Calculated results with some random noise added

Calculations on the 1NN complex of Cl on the C sublattice with Ga on the Si sublattice in 4H-SiC [P63mc] with approximate HSE06 yield a 0/-1 level below the conduction band minimum of 0.1 eV.

With approximate HSE06, we obtain for the nearest-neighbour pair of an interstitial H atom and the N_O substitutional defect in polar orthorhombic HfO2 (remark: the host may rearrange around N_O–H_i(+6); N_O–H_i(+6) may not be converged; the host may rearrange around N_O(+7); N_O(+7) may not be converged) a complex binding energy with E_F at the host's own trapped hole's level of -0.47 eV.